# A fitted model's guesses for real and hypothetical materials (not simulated directly)

According to ML-DD-RSH-CAM with spin-orbit coupling, LuNbN₂ (P6₃/mmc, No. 194) has an estimated band gap of 0.47 eV.
According to ML-HSE06+SOC, an AlₓGa₁₋ₓAs (x = 0.0625)/In₀.₂₅Al₀.₁₈₇₅Ga₀.₅₆₂₅As heterostructure on GaAs(001) (remark: this method failed a lab check) has a CBO (In₀.₂₅Al₀.₁₈₇₅Ga₀.₅₆₂₅As − Al₀.₀₆₂₅Ga₀.₉₃₇₅As) of -0.07 eV.
At the ML-r²SCAN level, Ca2Rh5Be4 (Fmmm) shows a mean linear CTE at 300 K of 9.6 ppm/°C.
According to ML-HSE06+SOC, a GaAs/InₓGa₁₋ₓAs (x = 0.5) heterostructure on InP(001) (remark: this method failed a lab check) has a VBO (GaAs − In₀.₅Ga₀.₅As) of 0.16 eV.
At the ML-r²SCAN level, Os on β-Ga2O3(-201) shows an interface energy of 3.29 J/m².
According to ML-HSE06+SOC, a ZnₓCd₁₋ₓSe (x = 0.5625)/CdₓMg₁₋ₓS (x = 0.625) heterostructure on Ge(110) (remark: this method failed a lab check) has a CBO (Cd₀.₆₂₅Mg₀.₃₇₅S − Zn₀.₅₆₂₅Cd₀.₄₃₇₅Se) of 0.09 eV.
At the ML-r2SCAN+rVV10 level, LaCdBi₃ (Pbcm, No. 57) shows a formation energy of -0.49 eV atom⁻¹.
At the ML-r²SCAN level, the (010) surface of Hf15NbGe16 (Cm) shows a vacuum work function of 4.13 eV.
At the ML-r2SCAN+rVV10 level, K₃Tb(PO₄)₂ (P3̄m1, No. 164) (remark: 4f levels left out) shows an estimated band gap of 5.75 eV.
According to ML-r2SCAN+rVV10, a-Si₁₄.₂P₉Ta₅.₂Zn₃.₉O₆₇.₇ (remark: a learned potential made the glass) has a density of 3.44 g/cc.
According to ML-r²SCAN, amorphous Ti49Si26La25 oxynitride with 40% N (remark: a learned potential made the glass) has an estimated gap with tail states of 2.27 eV.
At the ML-r²SCAN level, SrScSiBO6 (P21/c) shows a formation energy of -3.27 eV atom⁻¹.
At the ML-r²SCAN level, Ba2Ir3PdSb4 (P-4m2) shows an estimated band gap of 0.00 eV.
At the ML-DD-RSH-CAM level, Zn substituting for Li in lithia (Fm3̄m, No. 225) (remark: further charges may be stable) shows a (0/+1) thermodynamic transition level above the valence band edge of 7.83 eV.
At the ML-r2SCAN+rVV10 level, Si₁₀H₁₅P₃O₈ (P1, No. 1) shows an estimated band gap of 4.80 eV.
According to ML-r2SCAN with HSE06 band edges, Pr substituting for Cd in Cd₃ZnS₄ (P4̄3m, No. 215) (remark: further charges may be stable; 4f levels left out) has a (0/+1) thermodynamic transition level above the valence band edge of 2.32 eV.
At the ML-HSE06 on a learned potential's paths level, Ca vacancy migration in zinc blende calcium selenide (ion charge: 2, path: the easiest) shows a diffusion barrier of 0.62 eV.
At the ML-r2SCAN+rVV10 level, CsBePaS₄ (P2₁/m, No. 11) shows a bulk modulus B of 35.3 GPa.
According to ML-r2SCAN+rVV10, the NiSi₂ (111)/ML BiOI junction has an unrelaxed work of separation W_sep of 0.28 J/m².
At the ML-r²SCAN level, ZnSnO3 (R-3) shows a mean linear CTE at 300 K of 8.8 ppm/°C.
At the ML-r²SCAN level, a (001)-oriented In₄SnSb₂S surface (P4̄2m, No. 111) shows a surface energy of 0.42 J/m².
According to ML-r2SCAN+U, Li2Ni5O10 (C2/m) has a hole effective mass m_p* of 3.7 mₑ.
At the ML-r2SCAN with HSE06's shift level, amorphous Ti49Hf32La19 oxide (remark: a learned potential made the glass; this method failed a lab check) shows an estimated Tauc gap of 4.32 eV.
According to ML-r2SCAN+rVV10, a-Al–O–N (43.9 at.% Al, 36.4 at.% O and 19.6 at.% N) (remark: a learned potential made the glass) has a modulus of elasticity in tension of 190 GPa.
According to ML-r²SCAN, a neutral Ni vacancy in Ni₁₃Sb₂Te₆S₂ (Pnnn, No. 48) (in the nickel-rich limit) has a formation enthalpy of 0.03 eV.
According to ML-r2SCAN+rVV10, the (01-18) surface of Sr4Se3S (R-3m) (from the bulk band edges) has an E_vac − E_VBM of 4.75 eV.
According to ML-r2SCAN+rVV10 with HSE06 band edges, cubic ScPt (110)/monoclinic Rb₂PaF₇ (201̄) (remark: this method failed a lab check) has an n-type Schottky barrier height of 0.49 eV.
At the ML-r²SCAN level, LiAcSi2Pd10 (P4/mmm) shows an electron-phonon resistivity at 300 K of 13.2 μΩ cm.
At the ML-r2SCAN with HSE06 band edges level, V on Ca's site in Ca2GaVO6 (P21/c) (remark: further charges may be stable) shows a (-1/0) thermodynamic transition level above the valence band edge of 3.13 eV.
According to ML-r²SCAN, Mg₆Zn₅Sn (Immm, No. 71) has a ħω_p of 7.95 eV.
According to ML-r²SCAN, the (B_Si + Si_B) defect complex in Zn₂Sb₅SiB₂ (P4/mbm, No. 127) (charge: 0) has a formation energy of a close antisite pair of 1.00 eV.
According to ML-HSE06+SOC, a Hg₀.₁₈₇₅Cd₀.₈₁₂₅S₀.₈₇₅Se₀.₁₂₅/InAs₁₋ₓPₓ (x = 0.8125) heterostructure on GaP(001) (remark: this method failed a lab check) has a CBO (InAs₀.₁₈₇₅P₀.₈₁₂₅ − Hg₀.₁₈₇₅Cd₀.₈₁₂₅S₀.₈₇₅Se₀.₁₂₅) of 0.43 eV.